Machine-learning estimates, not calculations

Compound & Symmetry & Case & Functional & Remark & Result \\
\hline
InGaZnO4 & P2/m & one Be atom in an interstitial position and one W atom in place of a host In atom side by side, an ordered alloy & ML-predicted HSE06 & shallow levels aren't counted & +4/+3 charge-state transition energy above the VBM 2.01 eV \\
beta-Si3N4 & - & Sc_Si substitution beside phosphorus on the silicon site & ML-HSE06 & shallow levels aren't counted & ε(0/-2) − E_V 4.47 eV \\
α-Al2O3 & - & Y-on-Al substitution paired with P substituting for Al at nearest-neighbour distance & ML-predicted HSE06 & shallow levels aren't counted & -4/-6 level relative to the VBM 8.09 eV \\
rutile (TiO2) & - & extra C atom between lattice sites immediately neighbouring the Ag-on-Ti substitution & ML-predicted HSE06 & shallow levels aren't counted & thermodynamic -2/-3 level above the valence band 2.89 eV \\
4H-SiC & - & Mo on Si's site next to Se on C's site & ML-HSE06 & shallow levels aren't counted & location of ε(0/-1) above the valence band edge 3 eV \\
HfZrO4 & Pc & nearest-neighbour pair of one N atom in an interstitial position and Si at a site normally held by Hf, an ordered alloy & estimated HSE06 & shallow levels aren't counted & +3/+2 ionization level above the VBM 1.76 eV \\
monoclinic Ga2O3 & - & complex of substitutional Cd on the Ga site and Sn substituting for Ga at nearest-neighbour separation & estimated HSE06 & shallow levels aren't counted & transition level above valence band (+1/0) 0.57 eV \\
monoclinic ZrO2 & - & P_O substitutional defect paired with La occupying one Zr site at nearest-neighbour distance & ML-estimated HSE06 & shallow levels aren't counted & (+6/+4) level measured from the valence band maximum 1.52 eV \\
ceria (CeO2) & Fm-3m & In atom occupying a Ce site beside C on the O site & ML-estimated HSE06 & shallow levels aren't counted & +1/-1 charge-state transition energy above the VBM 2.66 eV \\
ZnTe & F-43m & As on Zn's site next to Si on Zn's site & ML-HSE06 & shallow levels aren't counted & position of the +3/+2 level above the VBM 0.46 eV \\
h-BN & - & S_N-N_i pair & surrogate HSE06 & shallow levels aren't counted & -1/-2 level, VBM-referenced 4.07 eV \\
zinc-blende InP & F-43m & P atom occupying an In site next to a W atom occupying an In site & ML-predicted HSE06 & shallow levels aren't counted & +1/0 level, VBM-referenced 1.27 eV \\
wurtzite GaN & - & Hf_Ga-C_i pair & ML-HSE06 & shallow levels aren't counted & position of the +1/0 level above the VBM 2.24 eV \\
wurtzite ZnO & P63mc & S on O's site next to interstitial vanadium (V, which isn't a vacancy) & ML-DFT-HSE06 & shallow levels aren't counted & (+2/+1) thermodynamic transition level above the valence band edge 1.91 eV \\
polar orthorhombic HfO2 & - & substitutional S on the O sublattice paired with a H atom at an interstitial site & ML-HSE06 & shallow levels aren't counted & ε(+3/+1) − E_V 1.83 eV \\
periclase (MgO) & - & As at a site normally held by Mg with Cr at an interstitial site as its nearest neighbour & ML-predicted HSE06 & shallow levels aren't counted & thermodynamic -1/-2 level above the valence band 6.32 eV \\